# Values estimated by a neural network (not simulated directly)

When Na6Be3P4O16 [R3m] is calculated with ML-hybrid DFT (HSE06), the ion-clamped dielectric constant is 2.29. When AgCu2TaTe4 [P-42m] is calculated with ML-DFT (r2SCAN), the r2SCAN-calculated ε_inf is 7.84. We ran ML-DFT (r2SCAN) on MgCd3In2PoSe5 [R3m] and found that its r2SCAN-calculated ε_inf is 8.1. We ran ML-DFT (r2SCAN) on Fe6SeO12 [R-3] and found that its ion-clamped dielectric constant is 6.55. When Mg4MnSe5 [P3m1] is calculated with ML-r²SCAN and r²SCAN+rVV10, the ion-clamped dielectric constant is 4.51. When SbO(AsO4) [Pnma] is calculated with ML-hybrid DFT (HSE06), the ion-clamped dielectric constant is 3.05. When Tl2AgI3 [R-3] is calculated with ML-r²SCAN+rVV10 and HSE06, the ion-clamped dielectric constant is 5.72. When Sr6AsP3 [R3] is calculated with ML-hybrid DFT (HSE06), the ion-clamped dielectric constant is 5.84. When Ta3O7F [Cmm2] is calculated with ML-DFT (r2SCAN), the ion-clamped dielectric constant is 4.92. We ran ML-DFT (r2SCAN) on K2HgTeSe [P21/m] and found that its r2SCAN-calculated ε_inf is 5.49. When CaGeTe2 [Pm] is calculated with ML-r²SCAN and r²SCAN+rVV10, the ion-clamped dielectric constant is 12.8. We ran ML-hybrid DFT (HSE06) on NaPdPS4 [I4/mcm] and found that its ion-clamped dielectric constant is 4.68.